These calculated values have been blurred a little, so none is exact

- monoclinic HfO2 (space group P21/c), N on O's site next to a vacancy of O: approximate HSE06 E_bind for Fermi level at the conduction band minimum (energy released on pairing) 0.05 eV